Task: estimate the ML-r2SCAN+SOC result for KP3O8 in Cmcm, No. 63.
Answer: conduction spin splitting 0.0 meV

Task: estimate the ML-r2SCAN+SOC result for AgPdNbO4 in Pca21, No. 29.
Answer: conduction spin splitting 0.3 meV

Task: estimate the ML-r2SCAN+SOC result for C6H8BrNO in P21/c, No. 14.
Answer: conduction spin splitting 0.0 meV

Task: estimate the ML-r2SCAN+SOC result for BaSr3Sb2O in I4mm, No. 107.
Answer: conduction spin splitting 0.0 meV

Q: What does ML-r2SCAN+SOC give for C11H12F2N2OS2 in P-1?
A: The conduction spin splitting is 0.0 meV.

Task: estimate the ML-r2SCAN+SOC result for MgGa2P2O9 in P-1, No. 2.
Answer: conduction spin splitting 0.0 meV

Task: estimate the ML-r2SCAN+SOC result for HfSi3As2O10 in P21/c, No. 14.
Answer: conduction spin splitting 0.0 meV

Q: What does ML-r2SCAN+SOC give for C10H22O4SeGe2 in P-1?
A: The conduction spin splitting is 0.0 meV.

Q: What does ML-r2SCAN+SOC give for Tl2Pb2S3 in C2/m, No. 12?
A: The conduction spin splitting is 0.0 meV.

Task: estimate the ML-r2SCAN+SOC result for Na2(O2)Br in C2/c.
Answer: conduction spin splitting 0.0 meV

Q: What does ML-r2SCAN+SOC give for PtGe2Se2S2 in C2/m, No. 12?
A: The conduction spin splitting is 0.0 meV.

Task: estimate the ML-r2SCAN+SOC result for Na3(HF)2(HSO4)(SO4) in C2, No. 5.
Answer: conduction spin splitting 0.0 meV